Learned estimates of DFT results for possibly hypothetical materials (not calculations):

- amorphous Ge32Si18Se19S31: ML-r2SCAN with HSE06's shift (remark: a learned potential made the glass; this method failed a lab check) estimated Tauc gap 1.18 eV
- Hf0.96Al0.04O0.7N0.85 glass: ML-r2SCAN with HSE06's shift (remark: a learned potential made the glass; this method failed a lab check) estimated Tauc gap 3.15 eV
- Ge41S37Sb13Si9 glass: ML-r2SCAN with HSE06's shift (remark: a learned potential made the glass; this method failed a lab check) estimated Tauc gap 0.68 eV
- Te42Se30Ge24Sb4 glass: ML-r2SCAN with HSE06's shift (remark: a learned potential made the glass; this method failed a lab check) estimated Tauc gap 0.87 eV
- B0.53Al0.47O1.5 glass: ML-r2SCAN with HSE06's shift (remark: a learned potential made the glass; this method failed a lab check) estimated Tauc gap 6.80 eV
- Se50Te30Ge15Si5 glass: ML-r2SCAN with HSE06's shift (remark: a learned potential made the glass; this method failed a lab check) estimated Tauc gap 1.12 eV
- TiO2-B2O3-SrO glass (24.2 mol% SrO and 21.2 mol% B2O3, balance TiO2): ML-r2SCAN with HSE06's shift (remark: a learned potential made the glass; this method failed a lab check) estimated Tauc gap 4.33 eV
- amorphous La81B19 oxynitride with 5% N: ML-r2SCAN with HSE06's shift (remark: a learned potential made the glass; this method failed a lab check) estimated Tauc gap 4.19 eV
- Nb2O5-B2O3-Al2O3 glass (17 mol% B2O3 and 9 mol% Al2O3, balance Nb2O5): ML-r2SCAN with HSE06's shift (remark: a learned potential made the glass; this method failed a lab check) estimated Tauc gap 4.23 eV
- amorphous Zn75Si25 oxynitride with 13% N: ML-r2SCAN with HSE06's shift (remark: a learned potential made the glass; this method failed a lab check) estimated Tauc gap 2.96 eV
- In33Ge24S22Se21 glass: ML-r2SCAN with HSE06's shift (remark: a learned potential made the glass; this method failed a lab check) estimated Tauc gap 0.56 eV
- Sb31Te30Se21Ge18 glass: ML-r2SCAN with HSE06's shift (remark: a learned potential made the glass; this method failed a lab check) estimated Tauc gap 0.64 eV
- AlO1.11N0.26 glass: ML-r2SCAN with HSE06's shift (remark: a learned potential made the glass; this method failed a lab check) estimated Tauc gap 4.78 eV
- Ge50Se31Si19 glass: ML-r2SCAN with HSE06's shift (remark: a learned potential made the glass; this method failed a lab check) estimated Tauc gap 0.81 eV
- amorphous Ba60Si36Co4 oxide: ML-r2SCAN with HSE06's shift (remark: a learned potential made the glass; this method failed a lab check) estimated Tauc gap 4.98 eV
- amorphous Sb19In15Se39Te27: ML-r2SCAN with HSE06's shift (remark: a learned potential made the glass; this method failed a lab check) estimated Tauc gap 1.00 eV